{"formula": "titanium(IV) telluride (TiTe2)", "sg": "P-3m1", "xc": "ML-r2SCAN+rVV10", "α_V/3 at room temperature [ppm/°C]": 16.9}
{"formula": "Sn3SiO8", "sg": "Immm", "xc": "ML-r2SCAN, quasi-harmonic to first order", "mean linear thermal expansion coefficient at room temperature from r2SCAN [ppm/°C]": 5.2}
{"formula": "Fe3Mn3ErSi6", "sg": "P6/mmm", "xc": "ML-r2SCAN, quasi-harmonic to first order", "mean linear thermal expansion coefficient at room temperature from r2SCAN [ppm/°C]": 9.5}
{"formula": "RuCa2S4", "sg": "P21/c", "xc": "ML-r2SCAN, quasi-harmonic to first order", "mean linear thermal expansion coefficient at room temperature from r2SCAN [ppm/°C]": 12.2}